Machine-learning estimates, not calculations

K(110) bonded to YF3(010) / estimated r²SCAN+rVV10 (remark: this method failed a lab check: a work of adhesion's change between two substrates) / separation work: 0.4 J/m^2
P63mc BeO(0001)A on P-3m1 MgO2H2(0001) / estimated r²SCAN+rVV10 / ideal work of separation (W_sep): 0.69 J/m^2
P63/mmc Mg(10-10) deposited on P42/nmc ZrO2(001) / estimated r²SCAN+rVV10 (remark: this method failed a lab check: work of separation) / ideal work of separation (W_sep): 1.08 J/m^2
Fd-3m ScNi2(111) deposited on P63/mmc Nb4AlC3(0001) / estimated r²SCAN+rVV10 / ideal work of separation (W_sep): 4.6 J/m^2
Im-3m Li(100) on I4/mmm Ca2ZnN2(001) / estimated r²SCAN+rVV10 (remark: this method failed a lab check: work of separation) / ideal work of separation (W_sep): 1.34 J/m^2
P-6m2 NbN(10-10) deposited on I-42d MgSiAs2(100) / estimated r²SCAN+rVV10 (remark: this method failed a lab check: work of separation) / ideal work of separation (W_sep): 1.03 J/m^2
P63/mmc Zr3Al3C5(0001) deposited on Pm-3m BaSnO3(100) / estimated r²SCAN+rVV10 (remark: this method failed a lab check: work of separation) / ideal work of separation (W_sep): 3.22 J/m^2
Fm-3m TaC(100) deposited on I4/mmm Sr4As2O(001) / estimated r²SCAN+rVV10 (remark: this method failed a lab check: work of separation) / ideal work of separation (W_sep): 0.84 J/m^2
Fm-3m Pt(111) on Pbcn FeAl3Si2(110) / estimated r²SCAN+rVV10 / ideal work of separation (W_sep): 4.56 J/m^2
I4/m Ti5Te4(110) on I4/mmm In(101) / estimated r²SCAN+rVV10 / ideal work of separation (W_sep): 0.7 J/m^2
Cc Cu2SiSe3(010) deposited on F-43m ScNiBi(110) / estimated r²SCAN+rVV10 / ideal work of separation (W_sep): 1.41 J/m^2
Pnma PtSi(011) on Pm-3m PaIr3(100) / estimated r²SCAN+rVV10 / ideal work of separation (W_sep): 4.33 J/m^2
I41md TaP(103) deposited on I-42d CuGaS2(110) / estimated r²SCAN+rVV10 (remark: this method failed a lab check: work of separation) / ideal work of separation (W_sep): 0.7 J/m^2
P6/mmm LaZn5(10-10) on P63/mmc Tc(10-11) / estimated r²SCAN+rVV10 / ideal work of separation (W_sep): 3.56 J/m^2
Cmc21 Mg2PN3(100) deposited on P21/c Pb2O3(10-2) / estimated r²SCAN+rVV10 / ideal work of separation (W_sep): 1.43 J/m^2
P-3m1 SnSe2(0001) on Fm-3m Li2Te(111) / estimated r²SCAN+rVV10 / ideal work of separation (W_sep): 0.35 J/m^2
I4/m Ti5Te4(110) deposited on P63/mmc GaS(0001) / estimated r²SCAN+rVV10 (remark: this method failed a lab check: work of separation) / ideal work of separation (W_sep): 0.28 J/m^2
Pmmn Ag3Sn(100) deposited on I4/mmm OsAl2(001) / estimated r²SCAN+rVV10 (remark: this method failed a lab check: work of separation) / ideal work of separation (W_sep): 2.16 J/m^2
R-3m PtCoO2(01-12) deposited on P63/mmc NbSe2(0001) / estimated r²SCAN+rVV10 / ideal work of separation (W_sep): 0.97 J/m^2
Fm-3m NiSi2(111) deposited on Pbcn AlTaO4(010) / estimated r²SCAN+rVV10 (remark: this method failed a lab check: work of separation) / ideal work of separation (W_sep): 1.08 J/m^2
P6/mmm TaB2(10-12) on Fd-3m LaMg2(100) / estimated r²SCAN+rVV10 / ideal work of separation (W_sep): 3.44 J/m^2
P63/mmc Ti3Al(10-10) deposited on I41/amd ScPO4(110) / estimated r²SCAN+rVV10 (remark: this method failed a lab check: work of separation) / ideal work of separation (W_sep): 1.63 J/m^2
Cu(001) bonded to VSi2(0001) / estimated r²SCAN+rVV10 (remark: this method has passed no lab check, and failed one on pairs that react) / separation work: 3.36 J/m^2
R-3m Sb(01-15) deposited on P4/mmm TiAl(101) / estimated r²SCAN+rVV10 / ideal work of separation (W_sep): 1.73 J/m^2
Fm-3m Cu(111) on Fm-3m GeTe(111) / estimated r²SCAN+rVV10 (remark: this method failed a lab check: work of separation) / ideal work of separation (W_sep): 1.13 J/m^2
P21/m NbSe3(001) deposited on I4/mcm Ta5Ge3(110) / estimated r²SCAN+rVV10 / ideal work of separation (W_sep): 2.48 J/m^2
P63/mmc Be(10-11) deposited on Fm-3m Mg2Sn(111) / estimated r²SCAN+rVV10 (remark: this method failed a lab check: work of separation) / ideal work of separation (W_sep): 1.15 J/m^2
Pm-3m CsAu(100) deposited on F-43m TiNiSn(100) / estimated r²SCAN+rVV10 / ideal work of separation (W_sep): 1.28 J/m^2
Imm2 Cu2SnTe3(121) deposited on P-3m1 CaMg2Sb2(10-11) / estimated r²SCAN+rVV10 (remark: this method failed a lab check: work of separation) / ideal work of separation (W_sep): 0.59 J/m^2
I-42d CuGaS2(101) deposited on Pm-3m SrTiO3(110) / estimated r²SCAN+rVV10 / ideal work of separation (W_sep): 0.61 J/m^2
C2/m Ni3Sn4(001) on P-6m2 ZrTe(10-10) / estimated r²SCAN+rVV10 / ideal work of separation (W_sep): 0.91 J/m^2
K(110) bonded to SrMoO3(110) / estimated r²SCAN+rVV10 (remark: this method has passed no lab check, and failed one on pairs that react) / separation work: 0.64 J/m^2